# Learned estimates of DFT results for real and hypothetical materials (not first-principles results)

ML-r²SCAN run on trigonal KCaBe2B2O6Cl in P-31c, for T = 300 K finished: lattice thermal conductivity κ_pure of isotopically pure material = 5 W/mK